Estimated by a model fitted to DFT

zircon-type HfSiO4, first-neighbour pair formed by P at a site normally held by Si and the Mg_Si substitutional defect
functional: ML-estimated HSE06
remark: shallow levels aren't counted
depth of the -1/-3 level below the CBM: 1 eV

monoclinic HfO2 (P21/c), one Se atom in place of a host O atom next to Ca on the Hf sublattice
functional: ML-predicted HSE06
remark: shallow levels aren't counted
distance of the +6/+4 level below the conduction band: 5.3 eV

fluorite CaF2, single Br atom replacing F and P at a site normally held by Ca side by side
functional: ML-predicted HSE06
remark: shallow levels aren't counted
-1/-3 thermodynamic level below the CBM: 1.57 eV